# Approximate values from a learned model for real and hypothetical materials

Formula, Method, Remark, Result
"In0.3125Al0.6875Sb/In0.5Al0.25Ga0.25Sb interface, pseudomorphic on InSb(001)", ML-HSE06+SOC, this method failed a lab check, barrier height for electrons going from In0.3125Al0.6875Sb to In0.5Al0.25Ga0.25Sb -0.49 eV
"In0.5Al0.5As0.625P0.375/In0.25Ga0.75As interface, pseudomorphic on InP(001)", ML-HSE06+SOC, this method failed a lab check, barrier height for electrons going from In0.5Al0.5As0.625P0.375 to In0.25Ga0.75As -0.62 eV
"In0.3125Al0.6875As0.3125P0.6875/GaP interface, pseudomorphic on GaAs0.75P0.25(001)", ML-HSE06+SOC, this method failed a lab check, barrier height for electrons going from In0.3125Al0.6875As0.3125P0.6875 to GaP 0.01 eV
Hg0.0625Mg0.9375Se/Al0.5Ga0.5As0.8125Sb0.1875 on InP(001), ML-HSE06+SOC, this method failed a lab check, barrier height for electrons going from Hg0.0625Mg0.9375Se to Al0.5Ga0.5As0.8125Sb0.1875 0.08 eV
"Hg0.625Mg0.375Se/Cd0.875Mg0.125S0.8125Te0.1875 interface, pseudomorphic on GaSb(001)", ML-HSE06+SOC, this method failed a lab check, barrier height for electrons going from Hg0.625Mg0.375Se to Cd0.875Mg0.125S0.8125Te0.1875 0.65 eV
In0.125Ga0.875As0.875P0.125/In0.3125Al0.6875As0.125P0.875 on AlAs0.9375P0.0625(001), ML-HSE06+SOC, this method failed a lab check, barrier height for electrons going from In0.125Ga0.875As0.875P0.125 to In0.3125Al0.6875As0.125P0.875 0.12 eV
AlAs0.25Sb0.75/In0.4375Al0.5625Sb on InP(001), ML-HSE06+SOC, this method failed a lab check, barrier height for electrons going from AlAs0.25Sb0.75 to In0.4375Al0.5625Sb -0.04 eV
In0.5Al0.5P/GaAs0.4375P0.5625 on GaAs(001), ML-HSE06+SOC, this method failed a lab check, barrier height for electrons going from In0.5Al0.5P to GaAs0.4375P0.5625 0.11 eV
"Zn0.1875Cd0.8125Se/In0.5625Al0.3125Ga0.125P interface, pseudomorphic on In0.9Ga0.1As(110)", ML-HSE06+SOC, this method failed a lab check, barrier height for electrons going from Zn0.1875Cd0.8125Se to In0.5625Al0.3125Ga0.125P 0.31 eV
Hg0.4375Zn0.5625Te/InSb on CdTe(110), ML-HSE06+SOC, this method failed a lab check, barrier height for electrons going from Hg0.4375Zn0.5625Te to InSb 0.00 eV
"Al0.375Ga0.625Sb/AlSb interface, pseudomorphic on GaSb(110)", ML-HSE06+SOC, this method failed a lab check, barrier height for electrons going from Al0.375Ga0.625Sb to AlSb 0.12 eV
"In0.3125Al0.0625Ga0.625P/Ge interface, pseudomorphic on GaAs(001)", ML-HSE06+SOC, this method failed a lab check, barrier height for electrons going from In0.3125Al0.0625Ga0.625P to Ge -0.27 eV
Zn0.5625Cd0.4375S/InP on ZnTe(001), ML-HSE06+SOC, this method failed a lab check, barrier height for electrons going from Zn0.5625Cd0.4375S to InP -0.14 eV
Si0.5625Ge0.3125Sn0.125/Hg0.0625Mg0.9375S0.5625Se0.4375 on Si(110), ML-HSE06+SOC, this method failed a lab check, barrier height for electrons going from Si0.5625Ge0.3125Sn0.125 to Hg0.0625Mg0.9375S0.5625Se0.4375 0.35 eV
"CdSe/ZnSe0.0625Te0.9375 interface, pseudomorphic on CdTe(001)", ML-HSE06+SOC, this method failed a lab check, barrier height for electrons going from CdSe to ZnSe0.0625Te0.9375 0.98 eV
Ge/Si0.28125Ge0.71875 on Si(001), ML-HSE06+SOC, this method failed a lab check, barrier height for electrons going from Ge to Si0.28125Ge0.71875 -0.13 eV
In0.6875Ga0.3125Sb/InSb on InAs(110), ML-HSE06+SOC, this method failed a lab check, barrier height for electrons going from In0.6875Ga0.3125Sb to InSb -0.06 eV
"Si0.25Ge0.75/Sn interface, pseudomorphic on Si0.25Ge0.75(001)", ML-HSE06+SOC, this method failed a lab check, barrier height for electrons going from Si0.25Ge0.75 to Sn -0.06 eV
"In0.1875Ga0.8125As0.0625Sb0.9375/In0.625Al0.375As0.8125Sb0.1875 interface, pseudomorphic on GaSb(110)", ML-HSE06+SOC, this method failed a lab check, barrier height for electrons going from In0.1875Ga0.8125As0.0625Sb0.9375 to In0.625Al0.375As0.8125Sb0.1875 -0.39 eV
"Zn0.4375Cd0.5625Se/In0.375Al0.3125Ga0.3125P interface, pseudomorphic on In0.5Al0.5P(001)", ML-HSE06+SOC, this method failed a lab check, barrier height for electrons going from Zn0.4375Cd0.5625Se to In0.375Al0.3125Ga0.3125P 0.60 eV
"Si0.8125Ge0.1875/Si interface, pseudomorphic on Si0.5Ge0.5(001)", ML-HSE06+SOC, this method failed a lab check, barrier height for electrons going from Si0.8125Ge0.1875 to Si -0.15 eV
Al0.375Ga0.625As/GaAs on AlAs(001), ML-HSE06+SOC, this method failed a lab check, barrier height for electrons going from Al0.375Ga0.625As to GaAs -0.30 eV
"Zn0.875Mg0.125Te/In0.375Al0.625As0.5Sb0.5 interface, pseudomorphic on GaSb(110)", ML-HSE06+SOC, this method failed a lab check, barrier height for electrons going from Zn0.875Mg0.125Te to In0.375Al0.625As0.5Sb0.5 -0.56 eV
"Si0.71875Ge0.28125/Si0.3125Ge0.6875 interface, pseudomorphic on Si(001)", ML-HSE06+SOC, this method failed a lab check, barrier height for electrons going from Si0.71875Ge0.28125 to Si0.3125Ge0.6875 0.16 eV
"Hg0.4375Mg0.5625Se/AlSb interface, pseudomorphic on InAs(001)", ML-HSE06+SOC, this method failed a lab check, barrier height for electrons going from Hg0.4375Mg0.5625Se to AlSb 1.19 eV
"MgTe/Cd0.9375Mg0.0625Te interface, pseudomorphic on In0.5Al0.5Sb(110)", ML-HSE06+SOC, this method failed a lab check, barrier height for electrons going from MgTe to Cd0.9375Mg0.0625Te -0.90 eV
"GaSb/Al0.9375Ga0.0625As0.5625Sb0.4375 interface, pseudomorphic on GaSb(001)", ML-HSE06+SOC, this method failed a lab check, barrier height for electrons going from GaSb to Al0.9375Ga0.0625As0.5625Sb0.4375 0.07 eV
"In0.875Ga0.125As0.125P0.875/Al0.875Ga0.125As interface, pseudomorphic on InP(001)", ML-HSE06+SOC, this method failed a lab check, barrier height for electrons going from In0.875Ga0.125As0.125P0.875 to Al0.875Ga0.125As 0.41 eV
"GaAs0.125P0.875/Al0.0625Ga0.9375As0.875Sb0.125 interface, pseudomorphic on In0.375Ga0.625As(001)", ML-HSE06+SOC, this method failed a lab check, barrier height for electrons going from GaAs0.125P0.875 to Al0.0625Ga0.9375As0.875Sb0.125 -0.08 eV
In0.8125Ga0.1875P/CdS on GaAs(001), ML-HSE06+SOC, this method failed a lab check, barrier height for electrons going from In0.8125Ga0.1875P to CdS -0.45 eV
AlAs0.5P0.5/AlAs0.25P0.75 on Al0.875Ga0.125P(001), ML-HSE06+SOC, this method failed a lab check, barrier height for electrons going from AlAs0.5P0.5 to AlAs0.25P0.75 -0.03 eV
"ZnSe/In0.5Al0.3125Ga0.1875P interface, pseudomorphic on GaAs0.5625Sb0.4375(110)", ML-HSE06+SOC, this method failed a lab check, barrier height for electrons going from ZnSe to In0.5Al0.3125Ga0.1875P 0.24 eV